Formula  Symmetry  Method  Result
S2Fe3Ge  #166  ML-DFT-r2SCAN  ħω_p 1.95 eV
Pt4Ag5H  #194  ML-r²SCAN+rVV10, from the Fermi surface  direction-averaged plasma frequency 6.35 eV
BaY2Ag  R-3m  ML-DFT-r2SCAN  ħω_p 2.31 eV
AuSnCu3Ca9  #107  ML-DFT-r2SCAN  ħω_p 2.21 eV